Machine-learning estimates, not calculations

P63/mmc InGaO3(11-20) on Cmcm Sr3Sn2O7(100) was studied in ML-r2SCAN+rVV10, where its ideal work of separation equals 2 J m⁻².

Pm-3m LaCd(110) on P4/mmm TaRu(101) was studied in ML-r2SCAN+rVV10, where its ideal work of separation equals 2.9 J m⁻².

P4/mmm TiAl(101) on P6/mmm YCo5(10-10) was studied in ML-r2SCAN+rVV10, where its ideal work of separation equals 4.7 J m⁻².

Within ML-r2SCAN+rVV10, a film of CrB(111) [Cmcm] on TiAl(110) [P4/mmm] is found to have an ideal work of separation of 4.1 J m⁻².

Cmcm FeAl6(001) on Pmc21 InGaN2(010) [wurtzite (10-10)] was studied in ML-r2SCAN+rVV10 (remark: this method failed a lab check: work of separation), where its ideal work of separation equals 2.5 J m⁻².

Within ML-r2SCAN+rVV10, C2/m Pt3Si(10-1) on Im-3m Ta(110) is found to have an ideal work of separation of 4.9 J m⁻².

Al(001)/TiO2(001) (brookite type) was studied in ML-r2SCAN+rVV10 (remark: this method failed a lab check: a work of adhesion's change between two substrates), where its ideal work of separation equals 1.3 J m⁻².

Within ML-r2SCAN+rVV10, a film of HfB2(10-11) [P6/mmm] on Cr2AlC(10-10) [P63/mmc] is found to have an ideal work of separation of 2.4 J m⁻².

a film of RuO2(110) [P42/mnm] on Ga4GeO8(001) [C2/m] was studied in ML-r2SCAN+rVV10 (remark: this method failed a lab check: work of separation), where its ideal work of separation equals 2.4 J m⁻².

Within ML-r2SCAN+rVV10, a film of ThNi2(10-11) [P6/mmm] on Cs2S(001) [Pnma] (remark: this method failed a lab check: work of separation) is found to have an ideal work of separation of 0.8 J m⁻².

a film of PdTe2(0001) [P-3m1] on MgCu2(111) [Fd-3m] was studied in ML-r2SCAN+rVV10, where its ideal work of separation equals 1.7 J m⁻².

Within ML-r2SCAN+rVV10, Fm-3m DyH2(111) on R-3m Ba3P2O8(0001) (remark: this method failed a lab check: work of separation) is found to have an ideal work of separation of 0.3 J m⁻².

Within ML-r2SCAN+rVV10, a film of NiS(11-20) [R3m] on NbIr(110) [P4/mmm] is found to have an ideal work of separation of 3.3 J m⁻².

Within ML-r2SCAN+rVV10, a film of BN(0001) [P63/mmc] on MgV2O6(001) [C2/m] is found to have an ideal work of separation of 0.3 J m⁻².

Within ML-r2SCAN+rVV10, a film of Fe(110) [Im-3m] on RuGe(100) [P213] (remark: this method failed a lab check: work of separation) is found to have an ideal work of separation of 3.7 J m⁻².

Within ML-r2SCAN+rVV10, a film of PaIr3(111) [Pm-3m] on TiAlN2(110) [P4/mmm] [rock salt (100)] is found to have an ideal work of separation of 2.6 J m⁻².

a film of HfTe5(010) [Cmcm] on TiB2(0001) [P6/mmm] was studied in ML-r2SCAN+rVV10, where its ideal work of separation equals 2.4 J m⁻².

Within ML-r2SCAN+rVV10, a film of MgSiAs2(101) [I-42d] on SnF3(100) [Fm-3m] is found to have an ideal work of separation of 0.9 J m⁻².

Within ML-r2SCAN+rVV10, a film of Th(100) [Fm-3m] on Ge(100) [Fd-3m] (remark: this method failed a lab check: work of separation) is found to have an ideal work of separation of 2.7 J m⁻².

a film of NbAs(101) [I41md] on La2BiO2(103) [I4/mmm] was studied in ML-r2SCAN+rVV10, where its ideal work of separation equals 1.4 J m⁻².

a film of TaN(100) [Fm-3m] on Ba3V2O8(01-12) [R-3m] was studied in ML-r2SCAN+rVV10 (remark: this method failed a lab check: work of separation), where its ideal work of separation equals 1.2 J m⁻².

I4/mcm TiSb2(112) on P-62m Pt2Ge(11-21) was studied in ML-r2SCAN+rVV10, where its ideal work of separation equals 2.3 J m⁻².

TiN(001)/orthorhombic perovskite-type SrSnO3(001) was studied in ML-r2SCAN+rVV10 (remark: this method failed a lab check: a work of adhesion's change between two substrates), where its ideal work of separation equals 2.1 J m⁻².

Within ML-r2SCAN+rVV10, a film of SrNb4O6(001) [P4/mmm] on MgSe2(100) [Pa-3] (remark: this method failed a lab check: work of separation) is found to have an ideal work of separation of 1 J m⁻².